Estimated by a model fitted to DFT

| compound | theory | remark | separation work [J m⁻²] |
|---|---|---|---|
| orthorhombic Mg<sub>2</sub>PN<sub>3</sub>(100) covered by tetragonal TaO<sub>2</sub>(110) | estimated r²SCAN+rVV10 | this method failed a lab check: work of separation | 1.19 |
| P6/mmm YSi2(10-11) on Pnma Pt2Ge3(100) | estimated r²SCAN+rVV10 | - | 2.31 |
| monoclinic Sb<sub>2</sub>AsS<sub>2</sub>(20-1) covered by hexagonal BaAgP(11-20) | estimated r²SCAN+rVV10 | - | 0.75 |
| cubic Ag(110) covered by tetragonal TiAlN<sub>2</sub>(001) [rock salt (100)] | estimated r²SCAN+rVV10 | - | 1.82 |
| tetragonal TiAl(101) covered by monoclinic Hf<sub>2</sub>Te(100) | estimated r²SCAN+rVV10 | - | 2.32 |
| trigonal PtSe<sub>2</sub>(0001) covered by tetragonal TaP(103) | estimated r²SCAN+rVV10 | - | 0.54 |
| hexagonal TiSe(10-10) covered by hexagonal Ti<sub>2</sub>GaN(0001) | estimated r²SCAN+rVV10 | - | 2.82 |
| tetragonal AlInAs<sub>2</sub>(100) [zincblende (110)] covered by monoclinic As<sub>2</sub>Se<sub>3</sub>(010) | estimated r²SCAN+rVV10 | - | 0.47 |
| P63/mmc TaS2(0001) on I4/mcm Mo5Ge3(101) | estimated r²SCAN+rVV10 | - | 1.81 |
| cubic ZrW<sub>2</sub>(110) covered by cubic HoMg(100) | estimated r²SCAN+rVV10 | - | 3.56 |
| cubic K<sub>2</sub>O(111) covered by rhombohedral Bi(0001) | estimated r²SCAN+rVV10 | this method failed a lab check: work of separation | 0.42 |
| cubic BeSe(100) covered by monoclinic TaSb<sub>2</sub>(10-1) | estimated r²SCAN+rVV10 | this method failed a lab check: work of separation | 0.44 |